Predictions of a model fitted to DFT for materials that may not exist

tetragonal GaHfSb in P4/nmm
functional: ML-r2SCAN+rVV10
shear modulus: 53 GPa